## AlPdNiY (space group No. 164)
ML-r2SCAN meta-GGA results
absorption cross section per unit volume of a small sphere in water from 700 to 1350 nm: 5.95 μm²/μm³